{"formula": "LaAl0.25Y0.75O3/LaAl0.5Sc0.5O3 on a (001) La0.5Bi0.5InO3 substrate", "xc": "an ML model of a dielectric-dependent hybrid+SOC", "remark": "this method failed a lab check", "electron barrier from the first layer into the second [eV]": -0.59}
{"formula": "Ba0.5Sr0.5Ti0.5Ge0.5O3/BaSnO3 on a (001) LaScO3 substrate", "xc": "an ML model of a dielectric-dependent hybrid+SOC", "remark": "this method failed a lab check", "electron barrier from the first layer into the second [eV]": -1.41}
{"formula": "SrZr0.25Hf0.75O3/SrHf0.25Sn0.75O3 on a (001) Ba0.5Pb0.5ZrO3 substrate", "xc": "an ML model of a dielectric-dependent hybrid+SOC", "remark": "this method failed a lab check", "electron barrier from the first layer into the second [eV]": -1.32}
{"formula": "La0.5Bi0.5Al0.25Sc0.75O3/SrTiO3 on NdScO3(001)", "xc": "an ML model of a dielectric-dependent hybrid+SOC", "remark": "this method failed a lab check", "electron barrier from the first layer into the second [eV]": -0.82}
{"formula": "LaAl0.5Y0.5O3/NaNbO3 on a (001) KTa0.75Nb0.25O3 substrate", "xc": "an ML model of a dielectric-dependent hybrid+SOC", "remark": "this method failed a lab check", "electron barrier from the first layer into the second [eV]": -3.41}
{"formula": "β-AlGaO3/β-Al1.5In0.25Ga0.25O3 on a (010) β-Al1.25Ga0.75O3 substrate", "xc": "an ML model of a dielectric-dependent hybrid+SOC", "remark": "this method failed a lab check", "electron barrier from the first layer into the second [eV]": -0.21}
{"formula": "Ba0.5Ca0.5SnO3/PbTi0.5Ge0.5O3 on a (001) LaScO3 substrate", "xc": "an ML model of a dielectric-dependent hybrid+SOC", "remark": "this method failed a lab check", "electron barrier from the first layer into the second [eV]": 0.63}
{"formula": "NaTaO3/BaZr0.25Ti0.75O3 on a (001) NaNbO3 substrate", "xc": "an ML model of a dielectric-dependent hybrid+SOC", "remark": "this method failed a lab check", "electron barrier from the first layer into the second [eV]": -0.57}
{"formula": "BaZrO3/PbZr0.75Hf0.25O3 on Sr0.5Pb0.5HfO3(001)", "xc": "an ML model of a dielectric-dependent hybrid+SOC", "remark": "this method failed a lab check", "electron barrier from the first layer into the second [eV]": -0.81}
{"formula": "AgTa0.25Nb0.75O3/PbTiO3 on a (001) GdScO3 substrate", "xc": "an ML model of a dielectric-dependent hybrid+SOC", "remark": "this method failed a lab check", "electron barrier from the first layer into the second [eV]": 0.35}
{"formula": "Ba0.5Ca0.5ZrO3/La0.5Bi0.5Lu0.5Y0.5O3 on K0.5Na0.5NbO3(001)", "xc": "an ML model of a dielectric-dependent hybrid+SOC", "remark": "this method failed a lab check", "electron barrier from the first layer into the second [eV]": -0.08}
{"formula": "Ba0.5Ca0.5Zr0.75Sn0.25O3/Sr0.5Ca0.5Zr0.75Ti0.25O3 on a (001) KTaO3 substrate", "xc": "an ML model of a dielectric-dependent hybrid+SOC", "remark": "this method failed a lab check", "electron barrier from the first layer into the second [eV]": -0.99}
{"formula": "β-Al0.5In0.25Ga1.25O3/β-AlGaO3 on a (−201) β-Al0.75Ga1.25O3 substrate", "xc": "an ML model of a dielectric-dependent hybrid+SOC", "remark": "this method failed a lab check", "electron barrier from the first layer into the second [eV]": 0.63}
{"formula": "β-Al0.75In1.25O3/β-Ga2O3 on a (010) β-AlIn0.5Ga0.5O3 substrate", "xc": "an ML model of a dielectric-dependent hybrid+SOC", "remark": "this method failed a lab check", "electron barrier from the first layer into the second [eV]": 0.26}
{"formula": "β-Al1.5In0.5O3/β-Al0.5Ga1.5O3 on a (−201) β-Al0.25Ga1.75O3 substrate", "xc": "an ML model of a dielectric-dependent hybrid+SOC", "remark": "this method failed a lab check", "electron barrier from the first layer into the second [eV]": -0.62}
{"formula": "KTaO3/BaHf0.75Sn0.25O3 on a (001) KTaO3 substrate", "xc": "an ML model of a dielectric-dependent hybrid+SOC", "remark": "this method failed a lab check", "electron barrier from the first layer into the second [eV]": 2.43}
{"formula": "SrSnO3/YLuO3 on a (001) BiScO3 substrate", "xc": "an ML model of a dielectric-dependent hybrid+SOC", "remark": "this method failed a lab check", "electron barrier from the first layer into the second [eV]": 3.20}
{"formula": "Ba0.5Pb0.5HfO3/KTaO3 on a (001) NdScO3 substrate", "xc": "an ML model of a dielectric-dependent hybrid+SOC", "remark": "this method failed a lab check", "electron barrier from the first layer into the second [eV]": -1.00}
{"formula": "PbZr0.75Sn0.25O3/Ba0.5Sr0.5HfO3 on a (001) BiAl0.25Sc0.75O3 substrate", "xc": "an ML model of a dielectric-dependent hybrid+SOC", "remark": "this method failed a lab check", "electron barrier from the first layer into the second [eV]": 1.58}
{"formula": "β-Al1.25Ga0.75O3/β-Al1.5In0.25Ga0.25O3 on β-Ga2O3(001)", "xc": "an ML model of a dielectric-dependent hybrid+SOC", "remark": "this method failed a lab check", "electron barrier from the first layer into the second [eV]": -0.22}
{"formula": "LaScO3/Sr0.5Ca0.5Zr0.75Ti0.25O3 on a (001) KNbO3 substrate", "xc": "an ML model of a dielectric-dependent hybrid+SOC", "remark": "this method failed a lab check", "electron barrier from the first layer into the second [eV]": -1.73}
{"formula": "SrHfO3/BaZr0.75Ti0.25O3 on a (001) Ba0.5Pb0.5Zr0.5Ge0.5O3 substrate", "xc": "an ML model of a dielectric-dependent hybrid+SOC", "remark": "this method failed a lab check", "electron barrier from the first layer into the second [eV]": -1.83}
{"formula": "PbHf0.25Ti0.75O3/BaHf0.75Sn0.25O3 on SrTiO3(001)", "xc": "an ML model of a dielectric-dependent hybrid+SOC", "remark": "this method failed a lab check", "electron barrier from the first layer into the second [eV]": 2.46}
{"formula": "PbHf0.25Ti0.75O3/LaGa0.25Sc0.75O3 on SrTiO3(001)", "xc": "an ML model of a dielectric-dependent hybrid+SOC", "remark": "this method failed a lab check", "electron barrier from the first layer into the second [eV]": 2.97}
{"formula": "Sr0.5Pb0.5TiO3/BaTiO3 on a (001) SrZrO3 substrate", "xc": "an ML model of a dielectric-dependent hybrid+SOC", "remark": "this method failed a lab check", "electron barrier from the first layer into the second [eV]": -0.10}
{"formula": "LaAl0.25Y0.75O3/PbHf0.25Ti0.75O3 on a (001) KSbO3 substrate", "xc": "an ML model of a dielectric-dependent hybrid+SOC", "remark": "this method failed a lab check", "electron barrier from the first layer into the second [eV]": -3.17}
{"formula": "β-Al0.5Ga1.5O3/β-Al1.25In0.5Ga0.25O3 on a (−201) β-Al0.75Ga1.25O3 substrate", "xc": "an ML model of a dielectric-dependent hybrid+SOC", "remark": "this method failed a lab check", "electron barrier from the first layer into the second [eV]": 0.19}
{"formula": "β-AlIn0.25Ga0.75O3/β-AlGaO3 on a (010) β-Al0.75In0.25GaO3 substrate", "xc": "an ML model of a dielectric-dependent hybrid+SOC", "remark": "this method failed a lab check", "electron barrier from the first layer into the second [eV]": 0.47}
{"formula": "SrSn0.25Ti0.75O3/KTa0.25Sb0.75O3 on a (001) SrTiO3 substrate", "xc": "an ML model of a dielectric-dependent hybrid+SOC", "remark": "this method failed a lab check", "electron barrier from the first layer into the second [eV]": -0.92}
{"formula": "La0.5Bi0.5Ga0.75In0.25O3/Ba0.5Pb0.5HfO3 on a (001) SrSnO3 substrate", "xc": "an ML model of a dielectric-dependent hybrid+SOC", "remark": "this method failed a lab check", "electron barrier from the first layer into the second [eV]": 0.10}
{"formula": "Y0.5Bi0.5GaO3/KSbO3 on K0.5Ag0.5NbO3(001)", "xc": "an ML model of a dielectric-dependent hybrid+SOC", "remark": "this method failed a lab check", "electron barrier from the first layer into the second [eV]": -3.65}
{"formula": "BaZrO3/BaSn0.5Ti0.5O3 on Ba0.5Pb0.5HfO3(001)", "xc": "an ML model of a dielectric-dependent hybrid+SOC", "remark": "this method failed a lab check", "electron barrier from the first layer into the second [eV]": -0.61}